Ti4ON3 [Pm-3m] by ML-r2SCAN → intraband plasma frequency 7.59 eV